## amorphous Si<sub>0.72</sub>Na<sub>0.28</sub>O<sub>x</sub>
ML-DFT (r2SCAN) results
remark: a learned potential made the glass
static relative permittivity ε<sub>r</sub>: 5.14

## amorphous Bi<sub>0.48</sub>Te<sub>0.4</sub>Ti<sub>0.12</sub>O<sub>x</sub>
ML-DFT (r2SCAN) results
remark: a learned potential made the glass
static relative permittivity ε<sub>r</sub>: 26.4

## amorphous silicon barium oxynitride (Si<sub>0.73</sub>Ba<sub>0.27</sub>O<sub>1.301</sub>N<sub>0.286</sub>)
ML-DFT (r2SCAN) results
remark: a learned potential made the glass
static relative permittivity ε<sub>r</sub>: 8.4

## amorphous Al95B5 oxynitride with 27% N
ML-DFT (r2SCAN) results
remark: a learned potential made the glass
static relative permittivity ε<sub>r</sub>: 8.8

## amorphous Al77Hf14Zr9 oxide
ML-DFT (r2SCAN) results
remark: a learned potential made the glass
static relative permittivity ε<sub>r</sub>: 11.3

## amorphous BNH (atomic ratio B:N:H = 43:21:36, ρ = 2.405 g/cm³)
ML-DFT (r2SCAN) results
remark: a learned potential made the glass
static relative permittivity ε<sub>r</sub>: 8.2

## amorphous In<sub>0.54</sub>Te<sub>0.4</sub>Si<sub>0.06</sub>O<sub>x</sub>
ML-DFT (r2SCAN) results
remark: a learned potential made the glass
static relative permittivity ε<sub>r</sub>: 15.9

## amorphous Al42B37Ti21 oxide
ML-DFT (r2SCAN) results
remark: a learned potential made the glass
static relative permittivity ε<sub>r</sub>: 8.6

## amorphous Se<sub>0.59</sub>Sb<sub>0.16</sub>Te<sub>0.13</sub>Ge<sub>0.12</sub>
ML-DFT (r2SCAN) results
remark: a learned potential made the glass
static relative permittivity ε<sub>r</sub>: 16.7

## amorphous Si87K13 oxynitride with 56% N
ML-DFT (r2SCAN) results
remark: a learned potential made the glass
static relative permittivity ε<sub>r</sub>: 7.00

## amorphous B61Hf39 oxide
ML-DFT (r2SCAN) results
remark: a learned potential made the glass
static relative permittivity ε<sub>r</sub>: 8.9

## amorphous Si<sub>0.74</sub>Al<sub>0.19</sub>Zn<sub>0.07</sub>O<sub>x</sub>
ML-DFT (r2SCAN) results
remark: a learned potential made the glass
static relative permittivity ε<sub>r</sub>: 4.66

## amorphous boron hafnium oxynitride (B<sub>0.55</sub>Hf<sub>0.45</sub>O<sub>0.69</sub>N<sub>0.69</sub>)
ML-DFT (r2SCAN) results
remark: a learned potential made the glass
static relative permittivity ε<sub>r</sub>: 13.5

## amorphous zirconium yttrium oxynitride (Zr<sub>0.79</sub>Y<sub>0.21</sub>O<sub>1.028</sub>N<sub>0.578</sub>)
ML-DFT (r2SCAN) results
remark: a learned potential made the glass
static relative permittivity ε<sub>r</sub>: 26.2

## amorphous Te<sub>0.56</sub>P<sub>0.21</sub>As<sub>0.18</sub>Sb<sub>0.05</sub>
ML-DFT (r2SCAN) results
remark: a learned potential made the glass
static relative permittivity ε<sub>r</sub>: 28.6

## amorphous Sb<sub>0.7</sub>Ge<sub>0.23</sub>S<sub>0.07</sub>
ML-DFT (r2SCAN) results
remark: a learned potential made the glass
static relative permittivity ε<sub>r</sub>: 36.4

## amorphous Si53La27Y20 oxide
ML-DFT (r2SCAN) results
remark: a learned potential made the glass
static relative permittivity ε<sub>r</sub>: 12.0

## amorphous B36Al35Ba29 oxide
ML-DFT (r2SCAN) results
remark: a learned potential made the glass
static relative permittivity ε<sub>r</sub>: 8.8

## amorphous Ag31Ga29In27Zn13 oxide
ML-DFT (r2SCAN) results
remark: a learned potential made the glass
static relative permittivity ε<sub>r</sub>: 14.6

## amorphous Hf81Sr13Si6 oxide
ML-DFT (r2SCAN) results
remark: a learned potential made the glass
static relative permittivity ε<sub>r</sub>: 16.8

## amorphous Lu<sub>0.74</sub>Si<sub>0.14</sub>P<sub>0.12</sub>O<sub>x</sub>
ML-DFT (r2SCAN) results
remark: a learned potential made the glass
static relative permittivity ε<sub>r</sub>: 12.1

## amorphous B52Sc20Hf15Ta13 oxide
ML-DFT (r2SCAN) results
remark: a learned potential made the glass
static relative permittivity ε<sub>r</sub>: 10.3

## amorphous Zn<sub>0.52</sub>Al<sub>0.28</sub>W<sub>0.2</sub>O<sub>x</sub>
ML-DFT (r2SCAN) results
remark: a learned potential made the glass
static relative permittivity ε<sub>r</sub>: 11.5

## amorphous Al54Ti23Ni23 oxide
ML-DFT (r2SCAN) results
remark: a learned potential made the glass
static relative permittivity ε<sub>r</sub>: 13.1

## amorphous Zn47Sn40W8Ga5 oxide
ML-DFT (r2SCAN) results
remark: a learned potential made the glass
static relative permittivity ε<sub>r</sub>: 14.9

## amorphous Hf<sub>0.4</sub>Ca<sub>0.3</sub>Bi<sub>0.3</sub>O<sub>x</sub>
ML-DFT (r2SCAN) results
remark: a learned potential made the glass
static relative permittivity ε<sub>r</sub>: 19.5

## amorphous Y57Hf30Ta13 oxide
ML-DFT (r2SCAN) results
remark: a learned potential made the glass
static relative permittivity ε<sub>r</sub>: 19.6

## amorphous lutetium lanthanum oxynitride (Lu<sub>0.77</sub>La<sub>0.23</sub>O<sub>0.913</sub>N<sub>0.391</sub>)
ML-DFT (r2SCAN) results
remark: a learned potential made the glass
static relative permittivity ε<sub>r</sub>: 19.8

## amorphous Bi<sub>0.62</sub>As<sub>0.21</sub>Se<sub>0.12</sub>S<sub>0.05</sub>
ML-DFT (r2SCAN) results
remark: a learned potential made the glass
static relative permittivity ε<sub>r</sub>: 35.4

## amorphous Al<sub>0.43</sub>Zr<sub>0.37</sub>Hf<sub>0.2</sub>O<sub>x</sub>
ML-DFT (r2SCAN) results
remark: a learned potential made the glass
static relative permittivity ε<sub>r</sub>: 16.5

## amorphous P66Si34 oxide
ML-DFT (r2SCAN) results
remark: a learned potential made the glass
static relative permittivity ε<sub>r</sub>: 4.60

## amorphous B<sub>0.64</sub>Si<sub>0.18</sub>Na<sub>0.18</sub>O<sub>x</sub>
ML-DFT (r2SCAN) results
remark: a learned potential made the glass
static relative permittivity ε<sub>r</sub>: 4.60